Estimates, from a fitted model

For each compound: ML-estimated Debye temperature [K]; ML-estimated bulk modulus B [GPa]; ML-estimated volume per atom [Å³]
IrCo4Er = 317 170 14.17
Ca7Ge9 = 317 53 24.3
Pt2AgMg3 = 250 110 16.65
ErK3Se2 = 179 21 34.5
Gd2Ag2Sb9Pt14 = 180 140 19.41
Zr0.5452Hf0.0348Rh0.36Se2 = 212 42 22.6
PdBa2Ge3 = 223 49 27.1
HfIrSb = 274 170 20.3
Al2NaS4 = 301 27 22.4
ErSBr = 187 26 28.2
Ti2AlC0.12N0.88 [P63/mmc] = 732 170 13.03
Ni2ZrCrSb2 = 305 110 17.80
NiAsSe3 = 198 36 21.3
Mo5SiGe2 = 500 240 14.65
YGe2 = 282 76 20.6
V0.99Cu0.01As = 444 130 15.25